RuO2 (110) contact to BiOCl monolayer | ML-r2SCAN+rVV10 with HSE06 band edges (remark: this method failed a lab check) | electron injection barrier 0.5 eV
Nb (100) contact to phosphorene monolayer | ML-r2SCAN+rVV10 with HSE06 band edges (remark: this method failed a lab check) | electron injection barrier 0.9 eV
monolayer PdS2 on CoSi2(111) | ML-r2SCAN+rVV10 with HSE06 band edges (remark: this method failed a lab check) | electron injection barrier 0.8 eV
Cd (10-10) contact to MoSi2N4 monolayer | ML-r2SCAN+rVV10 with HSE06 band edges (remark: this method failed a lab check) | electron injection barrier 0.3 eV